formula; symmetry; case; method; remark; result
Mo2Nb3Ge3C; #193; (0001) surface; ML-r2SCAN; -; work function 4.0 eV
BiOBr monolayer/NbC(100) interface; -; -; ML-r2SCAN+rVV10 with HSE06 band edges; this method failed a lab check; electron barrier -0.6 eV
Ni2AsPd7Pt12Au6; #75; -; ML-r2SCAN; -; shear modulus 48 GPa
Pb3Bi8GaIn2Sc6; #160; -; ML-r2SCAN; -; energy of formation -0.5 eV per atom
Ho6Sb5RhAu; R-3m; -; ML-r2SCAN+rVV10; -; shear modulus 37 GPa
a-Hf0.79Si0.21O0.858N0.761; -; -; ML-r2SCAN+rVV10; a learned potential made the glass; density 8.7 g/cm³
Y in the Ni matrix (T = 650 K); -; -; ML-r2SCAN; -; free energy of segregation to grain boundaries -1.7 eV
a-Si0.71Hf0.29O1.769N0.154; -; -; ML-r2SCAN; a learned potential made the glass; static dielectric constant 6.9